Values estimated by a neural network for known or invented materials (not first-principles results)

| Compound | Symmetry | Functional | Result |
|---|---|---|---|
| cesium gallium molybdenum oxide CsGaMo₂O₈ | P3̄m1 | ML-HSE06 | electronic part of the relative permittivity (ε_el) 2.84 |
| BaYHO2 | Imma | ML-r2SCAN | electronic part of the relative permittivity (ε_el) 4.05 |
| zinc indium gallium selenide ZnInGaSe₄ | P1̄ | ML-HSE06 | electronic part of the relative permittivity (ε_el) 6.32 |
| barium erbium copper oxide Ba₂ErCu₃O₆ | P4/mmm | ML-r2SCAN | ion-clamped dielectric constant (r²SCAN) 5.49 |
| lanthanum cadmium gallium sulfide La₃CdGaS₇ | P6₃ | ML-r2SCAN | electronic part of the relative permittivity (ε_el) 6.49 |
| gadolinium bismuth tantalum oxide Gd₃BiTa₁₂O₃₆ | Cm | ML-HSE06 | electronic part of the relative permittivity (ε_el) 4.54 |
| MgGe(PO₄)₂ | C2/m | ML-HSE06 | electronic part of the relative permittivity (ε_el) 2.80 |
| Hg4As6O11 | C2/c | ML-r2SCAN | electronic part of the relative permittivity (ε_el) 4.59 |
| calcium zinc fluoride Ca₂ZnF₈ | P1̄ | ML-r2SCAN and HSE06 | electronic part of the relative permittivity (ε_el) 2.87 |
| Tl2Se3 | P41212 | ML-HSE06 | electronic part of the relative permittivity (ε_el) 10.8 |
| copper magnesium vanadium oxide CuMg₂V₂O₈ | P2₁/c | ML-HSE06 | electronic part of the relative permittivity (ε_el) 3.78 |
| Sc₂SiS₄ | Fd3̄m | ML-HSE06, on the structure from r2SCAN+U | electronic part of the relative permittivity (ε_el) 8.9 |
| ordered Ba₀.₅Ca₀.₅AgSF | P4mm | ML-r2SCAN | electronic part of the relative permittivity (ε_el) 4.86 |
| WTeO₆ | R3̄ | ML-r2SCAN | electronic part of the relative permittivity (ε_el) 5.43 |
| barium strontium telluride Ba₅SrTe₆ | C2/m | ML-r2SCAN and r2SCAN+rVV10 | electronic part of the relative permittivity (ε_el) 5.38 |
| CaZnHf(AsO₄)₂(O₂) | P1̄ | ML-r2SCAN+U and HSE06 | electronic part of the relative permittivity (ε_el) 3.18 |
| EuMnSbF | P4/nmm | ML-HSE06 | electronic part of the relative permittivity (ε_el) 7.72 |
| LaZn₂AsO₆ | R3 | ML-HSE06 | electronic part of the relative permittivity (ε_el) 3.98 |
| NaCaSb₂F₁₀ | P1 | ML-r2SCAN | ion-clamped dielectric constant (r²SCAN) 2.28 |
| Ba3Tm4O9 | R3 | ML-r2SCAN and HSE06 | electronic part of the relative permittivity (ε_el) 3.72 |
| lithium bismuth sulfide LiBiS₂ | R3̄m | ML-r2SCAN | electronic part of the relative permittivity (ε_el) 9.0 |
| KLaMgWO₆ | Pc | ML-HSE06 | electronic part of the relative permittivity (ε_el) 4.00 |
| PbZr₃O₄F₆ | Fm3̄m | ML-r2SCAN | electronic part of the relative permittivity (ε_el) 4.01 |
| Ca(OH)Br | Pnma | ML-r2SCAN | electronic part of the relative permittivity (ε_el) 2.95 |